Approximate values from a learned model for real and hypothetical materials.

We ran ML-DD-RSH-CAM on Si on the Ga site in InGaP₂ [P-4m2, #115] (remark: further charges may be stable) and found that its (+1/0) level relative to the valence band maximum is 1.84 eV.